Estimates, from a fitted model

Key facts about Ti2Ba3O7
• ML-estimated thermal conductivity: 1.56 W m⁻¹ K⁻¹